YPSe4 [I-4, tetragonal], selenium self-interstitial (Se(i)), optimal growth conditions for forming the defect; ML-r2SCAN with HSE06 band edges (remark: further charges may be stable); defect formation energy at the valence band maximum (q = +2) -0.08 eV
Al2AuGa [Cmcm, orthorhombic]; ML-r²SCAN; hyperbolic spectral bandwidth Δ(ħω) 0.000 eV
ScNd3O6 [R-3, rhombohedral], vanadium dopant on a scandium site, optimal growth conditions for forming the defect; ML-r2SCAN with HSE06 band edges (remark: further charges may be stable); defect formation energy at the valence band maximum (q = +1) -2.52 eV
C11H20N2O2 [Pc, monoclinic]; ML-r2SCAN+rVV10 shifted to the HSE06 gap; index of refraction at 589 nm 1.61
Zr2Fe3W [R-3m]; ML-r²SCAN; 400–700 nm absorption cross section per volume of a sphere in water in the small-particle limit 11.5 μm²/μm³
AlSc2La3S9 [P-1, triclinic]; ML-r²SCAN; net spin moment 0.000 Bohr magnetons per atom
C5H5LiCl3O5 [Pnma, orthorhombic]; ML-r2SCAN+rVV10; C44 8.8 GPa
Mn3Ta2Zr [P4/mmm, tetragonal]; ML-r²SCAN; reflectance at 450 nm 58.2 %
cubic Ca3SnO(100)/tetragonal AlGaAs2(100) [zincblende (110)] heterostructure; ML-r2SCAN+rVV10 with HSE06 band edges; CBO (Ca3SnO relative to AlGaAs2) -0.02 eV
P2Te3 [P21/c, monoclinic]; ML-r2SCAN+rVV10 shifted to the HSE06 gap; refractive index n in the crystallographic c direction at λ = 589 nm 4.51
SnHf3O8 [P-1, triclinic], aluminum dopant on a tin site (Al(Sn)); ML-DD-RSH-CAM (remark: further charges may be stable); (+/0) level's depth below the conduction band minimum 4.63 eV
AlY2SbO7 [Imma, orthorhombic]; ML-r2SCAN+U; E_ZPE 71.8 meV per atom